AgBiGa2 (No. 3) by ML-r2SCAN+rVV10 → estimated band gap 0.0 eV
amorphous Ti41Ge30Ta29 oxide by ML-r2SCAN+rVV10 (remark: a learned potential made the glass) → density 5.1 g/cm³
Pd7Sb (No. 225), (110)-oriented surface by ML-DFT (PBEsol) → surface energy 1.7 J/m2
Ru(0001)/Si2N2O(010) (sinoite structure) interface by ML-r2SCAN+rVV10 with HSE06 band edges → electron barrier 4.3 eV
amorphous Ti67S33 oxide by ML-r2SCAN with HSE06's shift (remark: a learned potential made the glass; this method failed a lab check) → estimated Tauc gap 4.0 eV
GaSbO4 (No. 13), (010)-oriented surface by ML-DFT (r2SCAN) → ionization energy 8.0 eV
GaPd2TmSi (No. 123) by ML-DFT (r2SCAN) → shear modulus 46 GPa
B2H7C10N2Cl (No. 3) by ML-hybrid DFT (HSE06) → estimated band gap 2.7 eV